* Gd2Ta6NbPO23 (Pna21), (100)-oriented surface: ML-r2SCAN meta-GGA valence band maximum below the vacuum level 7.3 eV
* Ba2SiO4 (P-3m1), (11-20)-oriented surface: ML-r2SCAN meta-GGA valence band maximum below the vacuum level 4.0 eV
* Ga3As4P2O21 (P1), (001) surface: ML-r2SCAN+U+rVV10 valence band maximum below the vacuum level 8.6 eV
* ZrTa7V7WO40 (P1), (001)-oriented surface: ML-r2SCAN meta-GGA valence band maximum below the vacuum level 8.3 eV
* Mg9Be3Zn12P16 (P21), (110) surface: ML-r2SCAN meta-GGA valence band maximum below the vacuum level 4.8 eV
* Li3HgC2Br3 (C2/m), (401)-oriented surface: ML-r2SCAN meta-GGA valence band maximum below the vacuum level 6.5 eV
* CsP2 (Pna21), (100) surface: ML-r2SCAN meta-GGA valence band maximum below the vacuum level 2.6 eV
* RaGeTeO6 (P312), (2-1-12)-oriented surface: ML-r2SCAN+rVV10 valence band maximum below the vacuum level 6.4 eV
* ScGe3N5 (P63/m), (10-10)-oriented surface: ML-r2SCAN meta-GGA valence band maximum below the vacuum level 5.4 eV
* strontium zinc phosphide (SrZn2P2) (I4/mmm), (001)-oriented surface: ML-r2SCAN+rVV10 valence band maximum below the vacuum level 2.1 eV
* CuNi2(PO4)2 (P21/c), (001)-oriented surface: ML-r2SCAN+U+rVV10 valence band maximum below the vacuum level 7.0 eV
* Ca2MnVO6 (P21/c), (100) surface: ML-r2SCAN meta-GGA valence band maximum below the vacuum level 5.3 eV
* (CO2)(TeO2F2) (P63/m), (10-10) surface: ML-r2SCAN+rVV10 valence band maximum below the vacuum level 8.6 eV
* InSe (P63/mmc), (11-20) surface: ML-r2SCAN+rVV10 valence band maximum below the vacuum level 5.5 eV
* potassium calcium fluoride (K4CaF6) (R-3c), (11-20)-oriented surface: ML-r2SCAN+rVV10 valence band maximum below the vacuum level 6.7 eV
* Zn6Fe2O9 (R-3), (2-1-16) surface: ML-r2SCAN meta-GGA valence band maximum below the vacuum level 5.2 eV
* Ca23MgHf4O32 (Cmmm), (221) surface: ML-r2SCAN meta-GGA valence band maximum below the vacuum level 4.4 eV
* Fe4Si2SbAsO13 (C2), (001)-oriented surface: ML-r2SCAN meta-GGA valence band maximum below the vacuum level 5.2 eV
* chalcopyrite MgGeSb2, (101)-oriented surface: ML-DFT (PBEsol) valence band maximum below the vacuum level 4.5 eV
* ordered Mg0.5Hg0.5Te (P-3c1), (01-11)-oriented surface: ML-r2SCAN+rVV10 valence band maximum below the vacuum level 5.4 eV
* Ba3Re2Si18H12N34 (Pmc21), (101) surface: ML-r2SCAN meta-GGA valence band maximum below the vacuum level 3.9 eV
* SrAlSiH (P3m1), (11-20)-oriented surface: ML-r2SCAN+rVV10 valence band maximum below the vacuum level 4.1 eV
* Sm2O(TeO3)2 (P42/ncm), (100)-oriented surface: ML-r2SCAN meta-GGA (remark: 4f levels left out) valence band maximum below the vacuum level 6.1 eV
* Pb3AuSbS5 (Cm), (11-1)-oriented surface: ML-r2SCAN meta-GGA valence band maximum below the vacuum level 5.1 eV
* Ca2CuO3 (Cmcm), (010) surface: ML-r2SCAN meta-GGA valence band maximum below the vacuum level 3.5 eV
* SrGdZnRuO6 (F-43m), (110)-oriented surface: ML-r2SCAN meta-GGA valence band maximum below the vacuum level 5.5 eV
* RbBi2NbSe6 (Pa-3), (100) surface: ML-r2SCAN+U valence band maximum below the vacuum level 5.3 eV
* Be2SnH16C25 (Fmm2), (111)-oriented surface: ML-r2SCAN meta-GGA valence band maximum below the vacuum level 4.7 eV
* vanadium oxide (V2O5) (P4/nmm), (001)-oriented surface: ML-r2SCAN meta-GGA valence band maximum below the vacuum level 8.4 eV
* B21C2 (C2/m), (201)-oriented surface: ML-r2SCAN meta-GGA valence band maximum below the vacuum level 5.2 eV
* Sc12Bi3AsO28 (C2/m), (30-1) surface: ML-r2SCAN meta-GGA valence band maximum below the vacuum level 6.3 eV
* InSAt (Pnma), (100)-oriented surface: ML-r2SCAN+rVV10 valence band maximum below the vacuum level 6.1 eV